Estimates, from a fitted model

ML-estimated thermal conductivity [W/(m K)]:
Te<sub>0.81</sub>Se<sub>0.19</sub>: 1.27
PrOBiS2: 1.80
KY0.42Lu0.58F4: 2.65
Mg<sub>2</sub>Sn<sub>0.72</sub>Si<sub>0.28</sub>: 3.87
KMg<sub>0.03</sub>Zn<sub>0.97</sub>F<sub>3</sub>: 5.2
AlPS<sub>3</sub>: 3.06
Mg4In4Sb2Se13: 0.73
Tm<sub>2</sub>BaTl<sub>2</sub>Cr<sub>2</sub>Se<sub>8</sub>: 0.67